Approximate values from a learned model for possibly hypothetical materials (not simulated directly).

We ran ML-r2SCAN meta-GGA on SnCu$_6$ZrCs$_4$F$_{24}$ [R$\bar{3}$m, No. 166] (remark: without LO-TO splitting) and found that its top zone-centre optical mode is 598 cm-1.

We ran ML-r2SCAN+D4 on GaZn$_2$AgSe$_4$ [I$\bar{4}$, No. 82] and found that its G-modulus is 23 GPa.

We ran ML-r2SCAN meta-GGA on the C–B exchange defect in TbB$_2$C$_2$ [P4/mbm, No. 127] (charge: 0) and found that its antisite pair formation energy (nearby sites) is 2.0 eV.

When Hg$_3$Zn$_3$Na$_2$S$_{12}$ [P1, No. 1] is calculated with ML-r2SCAN and r2SCAN+rVV10, the low-frequency dielectric constant is 13.

We ran ML-HSE06 hybrid DFT on NiHf(PO4)2 [P21/m] and found that its high-frequency dielectric constant is 3.0.

We ran ML-r2SCAN meta-GGA on IrGa$_6$Mn$_2$Ti$_4$ [P3m1, No. 156] and found that its resistivity ρ at 300 K is 115 μΩ-cm.

We ran ML-HSE06+SOC on the gallium nitride/Mg$_x$Zn$_{1-x}$O (x = 0.25) interface grown on AlN(0001) (remark: this method failed a lab check) and found that its valence band offset E$_v$(first layer) − E$_v$(second layer) is 0.1 eV.

We ran ML-r2SCAN meta-GGA on amorphous S$_{24}$Se$_{42}$Si$_{12}$Zn$_{22}$ (remark: a learned potential made the glass) and found that its low-frequency dielectric constant is 8.

When the (021) surface of YAlGeO5 [C2/c] (from the bulk band edges) is calculated with ML-r2SCAN meta-GGA, the ionization energy is 7.2 eV.

When amorphous Ge$_{43}$Se$_{47}$Sn$_{10}$ is calculated with ML-r2SCAN+rVV10 (remark: a learned potential made the glass), the energy of formation from the elements is -0.1 eV/atom.

When the (01$\bar{2}$) Mg$_2$ZnLi$_4$Ge$_2$N$_6$ surface [P$\bar{1}$, No. 2] is calculated with ML-r2SCAN meta-GGA, the ionization energy is 4.0 eV.

We ran ML-r2SCAN+rVV10 on amorphous Si–B–H (72 at.% Si, 14 at.% B and 14 at.% H, 2.183 g/cc) (remark: a learned potential made the glass) and found that its energy of formation from the elements is 0.3 eV/atom.